Learned estimates of DFT results for real and hypothetical materials:

Q: What does ML-r2SCAN give for Li3Mg5Co11Pt8Se [R3m]?
A: The interband ε2 (1.5 eV) is 27.7.

Task: estimate the ML-r2SCAN result for Li3VZn3Co3 [P-6m2].
Answer: interband ε2 (1.5 eV) 31.9

Task: estimate the ML-r2SCAN result for CaLa4Pt4 [I4/m].
Answer: interband ε2 (1.5 eV) 21.8

Task: estimate the ML-r2SCAN result for Mg3CrCa3Ge2 [P-62m].
Answer: interband ε2 (1.5 eV) 20.9

Q: What does ML-r2SCAN give for PtIn9ZnMg4Y3 [C2/m, #12]?
A: The interband ε2 (1.5 eV) is 35.4.

Task: estimate the ML-r2SCAN result for Sr2Ir2Cu [Immm].
Answer: interband ε2 (1.5 eV) 14.0

Q: What does ML-r2SCAN give for GaZnSc [P6_3mc, #186]?
A: The interband ε2 (1.5 eV) is 33.9.

Task: estimate the ML-r2SCAN result for Ta6RhCo [Pm-3].
Answer: interband ε2 (1.5 eV) 47.8